The following values are all machine-learning estimates of the named functional's results, rather than calculations or measurements. Some random noise has been added.

For a single Co interstitial attached to the dopant-decorated vacancy SV in diamond-cubic Ge (remark: all defects neutral), the surrogate DFT-HSE06 binding energy of the added interstitial is about 3.3 eV.
For the Pd(001)/B-terminated Mo2B(001) (CuAl2 structure) boundary decorated with 4.9e14 atoms/cm² of H (remark: not checked against measurements), surrogate DFT-r2SCAN gives the relaxed separation work as 3.2 J m-2.
The relaxed work of separation (cost per unit area of detaching the film, with the impurity on the more favourable face) obtained with surrogate DFT-r2SCAN for a layer of Ni(001) on a substrate of TiO2-terminated BaTiO3(001) (cubic perovskite structure) with Si at 8.8 atoms per nm² sandwiched between them (remark: not checked against measurements) is 1.6 J m-2.
Next is Se on S's site next to interstitial Ni in 2H-MoS2 (P63/mmc), where surrogate DFT-HSE06 puts the complex binding energy (positive means attraction) for neutral pair from neutral constituents at about 0.04 eV.
Result for 1L WSe2 with a single N adatom sitting right next to substitutional H on the Se site, surrogate DFT-HSE06 level, pair binding strength (energy by which the neutral pair lies below its separate neutral constituents): 3.5 eV.
